| Crystal | Method | Remark | n-type Schottky barrier height [eV] |
|---|---|---|---|
| ScSi(111)/Y<sub>2</sub>Ge<sub>2</sub>O<sub>7</sub>(001) | ML-r²SCAN+rVV10 with HSE06 band edges | this method failed a lab check | 1.00 |
| LaMg<sub>3</sub>(111)/monoclinic HfO<sub>2</sub>(10-1), lattice match 2 | ML-r²SCAN+rVV10 with HSE06 band edges | this method failed a lab check | 1.10 |
| TiSi<sub>2</sub>(001) [Cmcm]/AlN(10-10) | ML-r²SCAN+rVV10 with HSE06 band edges | this method failed a lab check | 2.41 |
| VN(100)/GdScO<sub>3</sub>(110), lattice match 2 | ML-r²SCAN+rVV10 with HSE06 band edges | this method failed a lab check; 4f levels left out | 2.75 |